Surrogate-model predictions

ML-estimated r2SCAN+rVV10 run on Fd-3m MgSc2S4(100) on Pna21 ZnGeN2(010) finished: work of separation per unit area = 1.34 J m-2
ML-estimated r2SCAN+rVV10 run on I4/mcm Nb5Si3(100) on P-6m2 MoP(10-10) finished: work of separation per unit area = 3.64 J m-2
ML-estimated r2SCAN+rVV10 run on BiGaO3(100)/tetragonal ZrO2(001) finished: work of separation per unit area = 1.75 J m-2
ML-estimated r2SCAN+rVV10 run on Pd(111) on top of B-terminated ReB2(0001) (remark: this method has passed no lab check, and failed one on pairs that react) finished: interface separation energy = 3.48 J m-2
ML-estimated r2SCAN+rVV10 run on V8N(110)/InN(10-10) (remark: this method failed a lab check: work of separation) finished: work of separation per unit area = 3.47 J m-2
ML-estimated r2SCAN+rVV10 run on Zr(0001) on top of Nb2O5(100) (remark: this method failed a lab check: a work of adhesion's change between two substrates) finished: interface separation energy = 4.26 J m-2
ML-estimated r2SCAN+rVV10 run on Al(111) on top of NbC(001) (remark: this method has passed no lab check, and failed one on pairs that react) finished: interface separation energy = 1.75 J m-2
ML-estimated r2SCAN+rVV10 run on CoSn2(100)/Pd7Se2(100) finished: work of separation per unit area = 2.66 J m-2
ML-estimated r2SCAN+rVV10 run on Ag(111)/LiB3O5(100) (remark: this method failed a lab check: work of separation) finished: work of separation per unit area = 0.51 J m-2
ML-estimated r2SCAN+rVV10 run on P-3m1 PtTe2(0001) on P4/nmm LiOH(001) (remark: this method failed a lab check: work of separation) finished: work of separation per unit area = 0.24 J m-2
ML-estimated r2SCAN+rVV10 run on Cu3Al(001)/GaP(110) (remark: this method failed a lab check: work of separation) finished: work of separation per unit area = 1.5 J m-2
ML-estimated r2SCAN+rVV10 run on In(110)/ZnTe(100) (remark: this method failed a lab check: work of separation) finished: work of separation per unit area = 0.65 J m-2
ML-estimated r2SCAN+rVV10 run on monoclinic BiVO4(010)/BaTiF6(10-10) finished: work of separation per unit area = 0.44 J m-2
ML-estimated r2SCAN+rVV10 run on Ba3SiO5(001)/K2S3(010) finished: work of separation per unit area = 1.02 J m-2
ML-estimated r2SCAN+rVV10 run on Pnma Sb2Se3(100) on P-4m2 AlInAs2(001) [zincblende (100)] finished: work of separation per unit area = 0.29 J m-2
ML-estimated r2SCAN+rVV10 run on Pb2OClF(010)/RbGeI3(110) finished: work of separation per unit area = 0.23 J m-2
ML-estimated r2SCAN+rVV10 run on TiAl(001)/Hf3Te2(001) finished: work of separation per unit area = 1.82 J m-2
ML-estimated r2SCAN+rVV10 run on Cu6Sn5(100)/P2O5(100) (remark: this method failed a lab check: work of separation) finished: work of separation per unit area = 0.38 J m-2
ML-estimated r2SCAN+rVV10 run on Pm-3m Pd3Sn(100) on P4/nmm BiOBr(001) (remark: this method failed a lab check: work of separation) finished: work of separation per unit area = 0.81 J m-2
ML-estimated r2SCAN+rVV10 run on hexagonal Co(10-10)/NbGe2(10-10) finished: work of separation per unit area = 3.42 J m-2
ML-estimated r2SCAN+rVV10 run on VP(10-10)/Ca4Al6O13(100) (remark: this method failed a lab check: work of separation) finished: work of separation per unit area = 0.75 J m-2
ML-estimated r2SCAN+rVV10 run on Ti(0001)/Sc2C(01-11) finished: work of separation per unit area = 3.06 J m-2
ML-estimated r2SCAN+rVV10 run on Ni5Ge3(100)/YPd3(100) finished: work of separation per unit area = 3.37 J m-2
ML-estimated r2SCAN+rVV10 run on P6/mmm YSi2(10-10) on Pm-3m NbIr3(100) finished: work of separation per unit area = 6.34 J m-2